Predictions of a model fitted to DFT:

Crystal & Symmetry & Case & Functional & Remark & Result \\
\hline
ZnTe(100)/Al₄CO₄(010) interface & - & - & ML-r2SCAN+rVV10 with HSE06 band edges & - & barrier height for holes going from ZnTe to Al₄CO₄ 2.9 eV \\
Na3SiTe3 & C2/m & (11-1) surface & ML-r2SCAN & - & surface formation energy 0.2 J m-2 \\
O₁₂TiTl₂W₃ & C2 & - & ML-r2SCAN & - & compression modulus 82 GPa \\
a-La₀.₃₉Mg₀.₃₅Si₀.₂₆O₁.₄₆ & - & - & ML-HSE06 & a learned potential made the glass & estimated bandgap with tail states 5.3 eV \\